Machine-learning estimates, not calculations

Compound & Functional & Remark & Ideal work of separation [J m-2] \\
\hline
Fm-3m NdSe(100) on P-4m2 InGaAs2(001) [zincblende (100)] & ML-r2SCAN+rVV10 & this method failed a lab check: work of separation & 1.35 \\
ZnO(10$\bar{1}$0) (P6$_3$mc)/Ba$_2$OTe(001) (P4/nmm) & ML-r2SCAN+rVV10 & - & 1.15 \\
ScB$_{12}$(110) (Fm$\bar{3}$m)/Ta$_6$S(10$\bar{1}$) (C2/c) & ML-r2SCAN+rVV10 & - & 4.97 \\
Pbcn W2C(111) on P63/mmc Lu(0001) & ML-r2SCAN+rVV10 & - & 4.09 \\
AlF$_3$(10$\bar{1}$4) (R$\bar{3}$c)/SiO$_2$(100) (P4$_1$2$_1$2) & ML-r2SCAN+rVV10 & - & 2.48 \\
Al(111) (Fm$\bar{3}$m)/Fe(100) (Im$\bar{3}$m) & ML-r2SCAN+rVV10 & - & 4.31 \\
Y$_2$BiO$_2$(101) (I4/mmm)/Co$_2$FeAl(110) (Fm$\bar{3}$m) & ML-r2SCAN+rVV10 & - & 1.63 \\
Co(10$\bar{1}$1) (P6$_3$/mmc)/WB$_2$(10$\bar{1}$2) (P6$_3$/mmc) & ML-r2SCAN+rVV10 & - & 4 \\